{"compound": "amorphous In0.8Ti0.2O1.6 on top of Si", "method": "ML-r²SCAN with hybrid band edges", "remark": "a learned potential made the glass; this method failed a lab check", "conduction band step from Si to In0.8Ti0.2O1.6 [eV]": -1.0}
{"compound": "bilayer ThS2", "method": "ML-r²SCAN+rVV10", "remark": "this method failed a lab check", "work of separation [J/m2]": 0.35}
{"compound": "CdK2TlF5", "space_group": "#71", "method": "ML-r²SCAN", "predicted E_gap [eV]": 4.5}
{"compound": "TiN(001) on Ni2B(101) (CuAl2 structure)", "method": "ML-r²SCAN+rVV10", "remark": "this method failed a lab check", "work of separation [J/m2]": 2.7}
{"compound": "trirutile Ta2CuO6", "system": "(210)-oriented surface", "method": "an ML model of the study of adsorption in HSE06+D4 (starting from r²SCAN+rVV10's structures)", "energy of adsorption of hydrogen from D4-corrected HSE06 [eV]": -1.5}
{"compound": "amorphous HfSrOxNy (Hf:Sr = 90:10, O:N = 94:6)", "method": "ML-r²SCAN+rVV10", "remark": "a learned potential made the glass", "energy of formation [eV/atom]": -3.6}
{"compound": "InGaAs2 (001)–RhIn interface", "method": "ML-r²SCAN", "areal energy density of the interface [J/m2]": 0.8}
{"compound": "amorphous La0.42Si0.4Ti0.12Al0.06O1.76", "method": "ML-HSE06", "remark": "a learned potential made the glass", "predicted Eg including tail states [eV]": 5.0}
{"compound": "amorphous As19Sb47Se34", "method": "ML-r²SCAN+rVV10", "remark": "a learned potential made the glass", "mass density [g cm⁻³]": 5.5}
{"compound": "CuSr2O2Br", "space_group": "#166", "system": "substitutional fluorine impurity at the oxygen site (FO)", "method": "ML-r²SCAN with HSE06 band edges", "remark": "further charges may be stable", "donor level (0/+) above Ev [eV]": 3.0}
{"compound": "amorphous Ti0.66Bi0.34O1.83", "method": "ML-r²SCAN with HSE06's shift", "remark": "a learned potential made the glass; this method failed a lab check", "predicted band gap energy by the Tauc method [eV]": 3.7}
{"compound": "RbFe2Te3", "space_group": "Cmcm", "system": "neutral Fe vacancy, Fe-rich", "method": "ML-r²SCAN+rVV10", "energy of formation [eV]": 1.1}